Surrogate-model predictions

Task: estimate the estimated HSE06 result for a nearest-neighbor pair of interstitial Ni and a N atom occupying an O site in cubic Y2O3 (remark: shallow levels aren't counted).
Answer: thermodynamic 0/-1 level above the valence band 3.61 eV

Q: What does ML-HSE06 give for a nearest-neighbor pair of Sn substituting for Ga and a Mo atom occupying a Ga site in wurtzite GaN (remark: shallow levels aren't counted)?
A: The transition level above valence band (+4/+3) is 0.29 eV.

Q: What does surrogate HSE06 give for interstitial carbon beside tungsten replacing an indium atom in bixbyite In2O3 (Ia-3)?
A: The binding energy with pair and constituents neutral is 1.76 eV.

Task: estimate the surrogate HSE06 result for the nearest-neighbour pair of interstitial O and the B-on-Si substitution in low quartz (SiO2).
Answer: complex binding energy, B_Si(0) + O_i(0) → B_Si–O_i(0) 1.99 eV

Q: What does ML-predicted HSE06 give for Ag on Si's site next to Si on C's site in 4H-SiC?
A: The binding energy (positive if they attract) (Ag_Si(0) + Si_C(0) → Ag_Si–Si_C(0)) is 1.4 eV.

Task: estimate the ML-predicted HSE06 result for one La atom in place of a host Hf atom as a nearest neighbour of K on the Hf sublattice in monoclinic HfO2.
Answer: binding energy of the +1 complex 0.51 eV

Q: What does ML-estimated r2SCAN give for Br interstitial carrying total charge +1 in SnO (tetragonal)?
A: The kinetic barrier to long-range diffusion is 0.68 eV.

Task: estimate the ML-HSE06 result for Mg_Zr with a neighbouring V_Zr in charge state -6 in ZrO2 (tetragonal).
Answer: long-range migration barrier 2.65 eV

Q: What does ML-predicted HSE06 give for a nearest-neighbor pair of a Li interstitial and S in place of one Si atom in silicon?
A: The pair binding energy (S_Si(0) + Li_i(+1) + e⁻ → S_Si–Li_i(0)) is 0.78 eV.

Q: What does estimated HSE06 give for the Hf-on-Si substitution adjacent to B occupying one Si site in orthorhombic Si2N2O (remark: shallow levels aren't counted)?
A: The transition level above valence band (0/-1) is 1.24 eV.

Task: estimate the surrogate HSE06 result for Al on the As sublattice as a nearest neighbour of Be occupying one Al site in zinc-blende AlAs.
Answer: equilibrium binding energy at the valence band's top 1.3 eV

Q: What does estimated HSE06 give for the V_W-F_i complex in 2H-WSe2 (P63/mmc)?
A: The fixed-charge binding energy for v_W(-2) + F_i(-1) → v_W–F_i(-3) is -0.07 eV.

Task: estimate the ML-predicted HSE06 result for substitutional Na on the Zn sublattice next to interstitial Mn in wurtzite ZnO.
Answer: binding energy in the neutral charge state 3.01 eV

Task: estimate the estimated HSE06 result for the first-neighbour pair formed by a single Na atom replacing Zn and Na at a site normally held by Zn in InGaZnO4 (P2/m) (an ordered alloy).
Answer: binding energy evaluated at the conduction band's bottom -0.39 eV

Task: estimate the surrogate HSE06 result for a vacancy on the Te sublattice adjacent to one Ga atom in place of a host Zn atom in zinc-blende ZnTe.
Answer: fixed-charge binding energy for Ga_Zn(+1) + v_Te(0) → Ga_Zn–v_Te(+1) 0.54 eV

Task: estimate the surrogate r2SCAN result for interstitial Ta atoms, q = +2 in ZrSiO4 (I41/amd) (zircon-type).
Answer: diffusion barrier 0.46 eV